The numbers that follow are not calculations or measurements: all are machine-learned estimates of what the specified method would give. Some random noise has been added.

Q: What is the ML-HSE06 hybrid DFT trap binding energy (last interstitial only, all species neutral, positive if trapped) for a single vanadium interstitial attached to a monovacancy with two Zn substituted in its first shell in Si? A: about 2.2 eV.
Applied to the CoSi₂ (fluorite type)/Ge(110) interface with interstitial C (remark: an idealized interface), ML-r2SCAN meta-GGA gives the minimum segregation energy (interface minus semiconductor interior, at the most favourable site) as -1.7 eV.
Entry for a nearest-neighbor N$_\text{Ge}$–H$_\text{i}$ pair in diamond-cubic Ge (Fd-3m): ML-HSE06 hybrid DFT association energy for neutral pair from neutral constituents (energy released on pairing) = 2.28 eV.
Note on germanium substituting for scandium adjacent to a vanadium interstitial defect in C-type scandia: binding energy (positive if they attract) (between neutral defects) with ML-HSE06 hybrid DFT is 0.6 eV.
The binding energy of the complex (neutral defects, positive means attraction) that ML-HSE06 hybrid DFT assigns to P on Ge's site next to Sr on Ge's site in zinc-blende SiGe (F-43m, an ordered alloy) is about 1.9 eV.
Note that the ML-r2SCAN meta-GGA interface segregation energy (lowest-energy interface site minus semiconductor bulk site) for the Cu interstitial at the interface of TaN on Si(111) (remark: an idealized interface) is -1.1 eV.
